crystal & space group & theory & remark & predicted band gap [eV] \\
\hline
rhombohedral Li$_{3}$CaO$_{4}$·6H$_{2}$O & R3 & ML-hybrid DFT (HSE06) & - & 4.51 \\
orthorhombic KNa$_{2}$CeSb$_{2}$ & Pmmm & ML-hybrid DFT (HSE06) & - & 1.47 \\
orthorhombic Ba$_{2}$PrInSe$_{5}$ & Cmc2$_{1}$ & ML-hybrid DFT (HSE06) & 4f levels left out & 1.94 \\
tetragonal GeS & P$\bar{4}$2$_{1}$m & an ML model of an optimally tuned hybrid with spin-orbit coupling & - & 1.58 \\
CsRbBe2As2 & P-1 & ML-hybrid DFT (HSE06) & - & 2.01 \\
cubic RbVN$_{2}$ & Fd$\bar{3}$m & ML-GW (G0W0@HSE06) & - & 1.67 \\
rhombohedral Sc$_{3}$IrO$_{6}$ & R$\bar{3}$ & ML-G0W0 with spin-orbit coupling & - & 4.05 \\
triclinic Be$_{2}$B$_{6}$O$_{11}$ & P$\bar{1}$ & ML-hybrid DFT (HSE06) & - & 9.25 \\
tetragonal ordered AgGa$_{0.5}$Al$_{0.5}$Te$_{2}$ & I$\bar{4}$ & ML-hybrid DFT (HSE06) & - & 1.63 \\
Al3Ga3As2P4 & R3m & ML-hybrid DFT (HSE06) & - & 2.01 \\
triclinic Au$_{2}$SnMoS$_{6}$ & P$\bar{1}$ & ML-hybrid DFT (HSE06) & - & 0.69 \\
Na4Mg3Ti2As4Cl4O16 & P-1 & ML-hybrid DFT (HSE06) & - & 3.34 \\